| formula | symmetry | system | functional | remark | result |
|---|---|---|---|---|---|
| SnGaSc4C2 | P-6m2 | - | ML-DFT-r2SCAN | - | permittivity at 633 nm (ε2) 15.1 |
| orthorhombic BaPd(010)/tetragonal MgF2(100) Schottky contact, coincidence cell 2 | - | - | ML-r2SCAN+rVV10 with HSE06 band edges | this method failed a lab check | hole barrier 8.19 eV |
| BeZn3Te4 | I-42m | Li_{Zn} defect | ML-DFT-HSE06 | further charges may be stable | transition level below conduction band (0/-1) 2.74 eV |
| Rb2ZnBr4 | Pnma | - | ML-DFT-r2SCAN | - | universal anisotropy index 0.62 |
| RhPdGeSi2 | I4mm | - | ML-DFT-r2SCAN | - | interband ε2 (0.5 eV) 50 |
| YCd2SbO6 | R3 | - | ML-DFT-r2SCAN | - | estimated least direct gap with spin-orbit coupling 2.52 eV |
| Ni5Ti5Ce2Sr3As10 | Cmmm | - | ML-DFT-r2SCAN | - | interband ε2 (0.75 eV) 20.6 |
| Pd2AlTe3 | P-3m1 | - | ML-r2SCAN+rVV10 | - | permittivity at 633 nm (ε1) -5.6 |
| La3PdIn | Pm-3m | - | ML-DFT-r2SCAN | - | universal anisotropy index 0.242 |
| Cs3Ge26 | R3m | - | ML-r2SCAN+rVV10 | - | density 5.33 g/cm³ |
| Li2BeGeSe4 | I-4 | - | ML-r2SCAN+SOC | - | valence spin splitting coefficient α 0.1486 eV Å |
| Ti2BiGdO7 | P21 | - | ML-r2SCAN+U+rVV10 | - | vibrational free energy (200 K) 50.2 meV/atom |